Task: estimate the ML-r2SCAN on a learned potential's paths result for v$_{O}$ migration in Sr$_{3}$MnV$_{6}$O$_{11}$ [P2$_{1}$/c, No. 14] (ion charge: -2, path: the easiest).
Answer: migration barrier 1.00 eV

Task: estimate the ML-HSE06 on a learned potential's paths result for V$_{Ca}$ migration in zinc-blende CaTe (ion charge: 2, path: the easiest).
Answer: migration barrier 0.55 eV

Q: What does ML-r2SCAN on a learned potential's paths give for V$_{O}$ migration in CaMg(SO$_{4}$)$_{2}$ [P$\bar{3}$m1, No. 164] (ion charge: -2, path: the easiest)?
A: The migration barrier is 0.57 eV.

Task: estimate the ML-r2SCAN on a learned potential's paths result for K migration by the vacancy mechanism in K6Ti2Ge5O17 [P21/c] (charge: 1, path: the easiest).
Answer: migration barrier 0.76 eV

Task: estimate the ML-r2SCAN on a learned potential's paths result for V$_{O}$ migration in Na$_{2}$Zn$_{3}$Fe$_{10}$Mo$_{3}$O$_{28}$ [P2$_{1}$, No. 4] (ion charge: -2, path: the easiest).
Answer: migration barrier 0.91 eV

Task: estimate the ML-HSE06 on a learned potential's paths result for V$_{S}$ migration in BaS [Fm$\bar{3}$m, No. 225] (ion charge: -2, path: the easiest).
Answer: migration barrier 1.51 eV

Task: estimate the ML-r2SCAN on a learned potential's paths result for V$_{Hf}$ migration in Hf$_{3}$Ti$_{2}$GeO$_{12}$ [I4$_{1}$/a, No. 88] (ion charge: 2, path: the easiest).
Answer: migration barrier 3.06 eV

Task: estimate the ML-HSE06 on a learned potential's paths result for diffusion of interstitial calcium in scheelite CaCrO$_{4}$ (ion charge: 2, path: the easiest).
Answer: migration barrier 0.51 eV

Q: What does ML-r2SCAN+rVV10 on a learned potential's paths give for diffusion of interstitial antimony in Ba$_{2}$ZnSb$_{2}$ [Ibam, No. 72] (path: the easiest)?
A: The migration barrier is 0.50 eV.

Q: What does ML-r2SCAN+rVV10 on a learned potential's paths give for diffusion of interstitial ruthenium in RuSeS [Fdd2, No. 43] (ion charge: 2, path: the easiest)?
A: The migration barrier is 1.02 eV.

Task: estimate the ML-r2SCAN on a learned potential's paths result for V$_{S}$ migration in Cd$_{2}$CrNbS$_{6}$ [C2/m, No. 12] (ion charge: -2, path: the easiest).
Answer: migration barrier 0.88 eV

Task: estimate the ML-HSE06 on a learned potential's paths result for diffusion of interstitial nitrogen in antiperovskite Sr$_{3}$BiN (path: the easiest).
Answer: migration barrier 0.90 eV

Task: estimate the ML-r2SCAN on a learned potential's paths result for V$_{Sb}$ migration in NdGeSbO$_{6}$ [P312, No. 149] (ion charge: 2, path: the easiest).
Answer: migration barrier 2.48 eV

Task: estimate the ML-r2SCAN on a learned potential's paths result for V$_{Ca}$ migration in Ca$_{4}$N$_{5}$ [Pbam, No. 55] (path: the easiest).
Answer: migration barrier 0.98 eV

Q: What does ML-r2SCAN on a learned potential's paths give for V$_{Po}$ migration in K$_{2}$PoTeO$_{6}$ [Fm$\bar{3}$m, No. 225] (ion charge: 2, path: the easiest)?
A: The migration barrier is 3.21 eV.

Q: What does ML-r2SCAN+rVV10 on a learned potential's paths give for V$_{Cd}$ migration in CdGa$_{2}$SnAs$_{4}$ [I$\bar{4}$2m, No. 121] (ion charge: 2, path: the easiest)?
A: The migration barrier is 1.83 eV.